ML estimates for real and hypothetical materials

With ML-r2SCAN+rVV10 with HSE06 band edges, we obtain for MgAs4(100) deposited on Si3Ge(112) [diamond structure (110)] a valence offset (film less substrate) of -0.3 eV.
Calculations on Pt3Sn(111) on Sc2O3(110) (bixbyite structure) with ML-r2SCAN+rVV10 with HSE06 band edges yield an electron barrier of 2.9 eV.
Calculations on Fe on Cu's site in CuAlSe2 in I-42d with ML-HSE (remark: further charges may be stable) yield a transition level above valence band (0/-1) of 2.6 eV.
Calculations on Nb15Mo in Cmmm with ML-r²SCAN yield a predicted band gap of 0.0 eV.
With an ML model of the study of a defect (r2SCAN, against HSE06's band edges), we obtain for the H interstitial in tetragonal barium zirconium oxide Ba2ZrO4 in I4/mmm (remark: further charges may be stable) a defect's formation energy in mid-gap, under the growth that favours it of 0.6 eV.
With ML-r2SCAN+rVV10, we obtain for scandium(0001)/potassium bromide (110) (rock salt structure) (remark: this method failed a lab check) a work of separation of 0.6 J/m².
Calculations on orthorhombic barium actinium manganese sulfide BaAcMnS4 in Cmcm with ML-r2SCAN+rVV10 yield a bulk modulus of 64 GPa.
Calculations on SrFeNiGe2Rh5 in P6/mmm with ML-r²SCAN yield a plasma frequency of 3.3 eV.
With ML-r2SCAN+rVV10, we obtain for glassy (Al2O3)0.371(SiO2)0.601(P2O5)0.028 (remark: a learned potential made the glass) a Young's modulus of 94 GPa.
With ML-r²SCAN, we obtain for the Nb4N5–InAlAs2(001) interface an interface energy of 1.4 J/m².
With ML-r2SCAN+rVV10, we obtain for glassy Y14Sb15Se71 (at.%) (remark: a learned potential made the glass) a Young's modulus of 24 GPa.
Calculations on the (010) surface of Fe2Co3Ir in Cmmm with ML-RPBE yield an adsorption energy of O by RPBE of -0.2 eV.
Calculations on a film of amorphous Zr0.8Ho0.2O1.38N0.35 on 4H-SiC with ML-r2SCAN with hybrid band edges (remark: a learned potential made the glass; this method failed a lab check; 4f levels left out) yield an electron barrier of -0.1 eV.
Calculations on lithium hydroxide (001) deposited on 6H silicon carbide (0001)A, lattice match 2 with ML-r2SCAN+rVV10 with HSE06 band edges yield a valence offset (film less substrate) of -3.5 eV.
With ML-GGA-PBEsol, we obtain for the (310) surface of Mo4TiN5 in I4/m a surface energy of 1.5 J/m2.
With ML-r2SCAN+rVV10, we obtain for a neutral S vacancy in RbLiU2S5 in I4/mcm (S-rich) a formation energy of 3.1 eV.
With ML-DD-RSH-CAM, we obtain for tetragonal lithium nickel vanadium oxide LiNiVO4 in P4_122 a predicted band gap of 4.9 eV.
Calculations on FeTiB2O6 in P1 with ML-r2SCAN+U yield a formation energy of -2.6 eV/atom.
Calculations on orthorhombic gadolinium titanium vanadium oxide Gd4Ti2V2O15 in Aea2 with ML-r2SCANh yield a static dielectric constant of 21.
Calculations on glassy (SiO2)0.667(TiO2)0.308(Sc2O3)0.026 with ML-r²SCAN (remark: a learned potential made the glass) yield a formation energy of -3.0 eV/atom.
With ML-r²SCAN, we obtain for the rhombohedral Ag2Zr3OF12(10-14) surface in R-3m an ionization energy of 6.8 eV.
Calculations on a Zr monovacancy in monoclinic Zr3Si2GeO12 in P2_1/c with ML-r2SCAN with HSE06 band edges (remark: further charges may be stable) yield a transition level above valence band (+1/0) of 1.3 eV.
Calculations on F on Se's site in CdSe in F-43m with ML-HSE (remark: further charges may be stable) yield a transition level above valence band (+1/0) of 1.5 eV.
Calculations on beta-KBiS2 with ML-r2SCAN and r2SCAN+rVV10 yield a static dielectric constant of 44.
Calculations on a nickel disilicide (111) contact to ML molybdenum disulfide with ML-r2SCAN+rVV10 with HSE06 band edges (remark: this method failed a lab check) yield an electron barrier of 0.5 eV.
With ML-r2SCAN+rVV10, we obtain for amorphous Sb48Si10Te42 (remark: a learned potential made the glass) a density of 5.6 g/cm³.
Calculations on a nickel(100) contact to ML lead iodide with ML-r2SCAN+rVV10 with HSE06 band edges (remark: this method failed a lab check) yield an electron barrier of 1.0 eV.
With ML-r2SCAN with HSE06 band edges, we obtain for antisite La on the Se sublattice in tetragonal La2O2Se in I4/mmm (in the growth that favours it most) (remark: further charges may be stable) a formation energy with Fermi level in mid gap of 2.4 eV.
With ML-r²SCAN, we obtain for monoclinic YbSiF7 in P2_1 a bulk modulus of 66 GPa.
Calculations on Cu3Au(111)/vanadium pentoxide (001) (shcherbinaite structure) with ML-r2SCAN+rVV10 with HSE06 band edges yield an electron barrier of 0.5 eV.
Calculations on monoclinic intermetallic Y3Sc2Ru2 in C2/m with ML-r²SCAN yield a predicted band gap of 0.0 eV.
Calculations on monoclinic cobalt yttrium oxide Co3Y2O6 in C2/m with ML-r2SCAN+U yield a shear modulus of 59 GPa.